Surrogate-model predictions

ScRh3(100) [Pm-3m]/BaF2(111) [Fm-3m] stack by ML-estimated r2SCAN+rVV10 (remark: this method failed a lab check: work of separation) → separation work 0.91 J m-2